crystal; symmetry; system; method; remark; result
Pt3Ga; Pm-3m; neutral Pt vacancy, Pt-rich; ML-r²SCAN; -; formation energy 1.1 eV
MgCd3S4; P-43m; Bi replacing Cd, in the growth environment that most promotes this defect; ML-r2SCAN+rVV10 with HSE06 band edges; further charges may be stable; defect formation energy at mid-gap 0.6 eV